crystal & symmetry & case & functional & energy to exchange two nearby atoms [eV] \\
\hline
W$_{5}$Ge$_{3}$ & P6$_{3}$/mcm & Ge–W antisite pair, charge: 0 & ML-DFT-r2SCAN & 1.49 \\
CoNb$_{3}$O$_{6}$ & P6$_{3}$22 & Co–Nb antisite pair, charge: 0 & ML-DFT-r2SCAN & 2.74 \\